Machine-learning estimates, not calculations

{"formula": "4H-SiC", "sg": "P63mc", "case": "Sn incorporated on the Si sublattice adjacent to a vanadium interstitial defect", "xc": "ML-estimated HSE06 hybrid DFT", "remark": "shallow levels aren't counted", "(1+/0) level relative to the valence band maximum [eV]": 2.29}
{"formula": "HfO2", "sg": "Pca21", "case": "La-on-Hf substitution and one Li atom in place of a host Hf atom side by side", "xc": "ML-HSE06", "remark": "shallow levels aren't counted", "-2/-4 level, VBM-referenced [eV]": 2.11}